Estimates from a network trained on simulations for real and hypothetical materials (not simulated directly):

trigonal Bi9AgLi26 (space group P31m)
functional: ML-r²SCAN+rVV10
shear elastic modulus: 22 GPa

rhombohedral Ca15Sr2La2 (space group R-3m)
functional: ML-r²SCAN
shear elastic modulus: 9 GPa

Ti3W2Si3 (space group Ibam)
functional: ML-r²SCAN
shear elastic modulus: 110 GPa

tetragonal RuScLa (space group P4/nmm)
functional: ML-GGA-PBEsol
shear elastic modulus: 22 GPa